Within ML-HSE06, CuZn$_{2}$Ca$_{5}$Li$_{3}$P$_{6}$ (space group Cmcm, no. 63) is found to have an optical dielectric constant of 8.1.
Y$_{6}$NaGe$_{4}$NO$_{16}$ (space group Pmc2$_{1}$, no. 26) was studied in ML-HSE06, where its optical dielectric constant equals 3.39.
V$_{2}$YK$_{2}$RbO$_{8}$ (space group P-3m1, no. 164) was studied in ML-HSE06, where its optical dielectric constant equals 3.01.
Within ML-HSE06, RuCu$_{2}$O$_{5}$ (space group P4mm, no. 99) is found to have an optical dielectric constant of 3.47.
Sn$_{2}$PdNi$_{2}$O$_{8}$ (space group C2/m, no. 12) was studied in ML-r²SCAN, where its optical dielectric constant equals 5.41.
Within ML-r²SCAN, SBr$_{2}$ (space group P6$_{3}$/m, no. 176) is found to have an electronic contribution to the dielectric constant from r2SCAN of 4.46.
Within ML-r²SCAN and r²SCAN+rVV10, Na$_{2}$S$_{2}$ (space group P6$_{3}$/mmc, no. 194) is found to have an optical dielectric constant of 3.64.
BiTeO$_{3}$F (space group Pca2$_{1}$, no. 29) was studied in ML-HSE06, where its optical dielectric constant equals 4.18.
AgCdScS3 (space group R3m) was studied in ML-r²SCAN, where its electronic contribution to the dielectric constant from r2SCAN equals 6.76.
Within ML-r²SCANh, Ga$_{2}$SrK$_{6}$O$_{8}$ (space group P-1, no. 2) is found to have an optical dielectric constant of 2.65.
Within ML-HSE06, Cu$_{4}$Ge$_{3}$O$_{8}$ (space group R-3m, no. 166) is found to have an optical dielectric constant of 4.49.
Within ML-HSE06, Tc$_{3}$Re$_{3}$Te$_{8}$Se$_{4}$ (space group P-1, no. 2) is found to have an optical dielectric constant of 13.2.